Neural-network predictions for real and hypothetical materials (not calculations):

formula	space group	system	functional	formation energy [eV]
Nb3N2	Immm, No. 71	neutral nitrogen vacancy, N-rich limit	ML-r2SCAN meta-GGA	2.58
Ba2IrO6	Fm-3m, No. 225	neutral oxygen vacancy, O-rich limit	ML-r2SCAN meta-GGA	-0.05
BaZn3O4	P-43m	neutral O vacancy, O-rich	ML-r2SCAN meta-GGA	4.00
Ru2P2S	Pbcn, No. 60	neutral sulfur vacancy, S-rich limit	ML-r²SCAN+rVV10	3.43
Sc4AgGaGe4	P4/m	neutral Sc vacancy, Sc-rich	ML-r2SCAN meta-GGA	2.92
KHgAuSnTe4	C2, No. 5	neutral tellurium vacancy, Te-rich limit	ML-r²SCAN+rVV10	1.14
Y3PS3	R-3, No. 148	neutral sulfur vacancy, S-rich limit	ML-r2SCAN meta-GGA	4.45
Na2CaGeO4	Pmn21	neutral O vacancy, O-rich	ML-r2SCAN meta-GGA	4.33
Pa2SnSe3	Cmc2_1, No. 36	neutral protactinium vacancy, Pa-rich limit	ML-r2SCAN meta-GGA	2.05
TbAu2Si2	I4/mmm, No. 139	neutral silicon vacancy, Si-rich limit	ML-r2SCAN meta-GGA	0.76
CuScS2	P3m1	neutral Sc vacancy, Sc-rich	ML-r²SCAN+rVV10	6.69
BaBiO2Br	Pnma	neutral Bi vacancy, Bi-rich	ML-r²SCAN+rVV10	5.63
LuMgMo2RuO10	P2/c, No. 13	neutral ruthenium vacancy, Ru-rich limit	ML-r2SCAN meta-GGA	1.96
CdRuS	P1, No. 1	neutral ruthenium vacancy, Ru-rich limit	ML-r²SCAN+rVV10	0.94
barium tantalum gallium silicate	P321, No. 150	neutral silicon vacancy, Si-rich limit	ML-r2SCAN meta-GGA	12.84
Zr3Cu4Al2	P-62m, No. 189	neutral zirconium vacancy, Zr-rich limit	ML-r2SCAN meta-GGA	3.24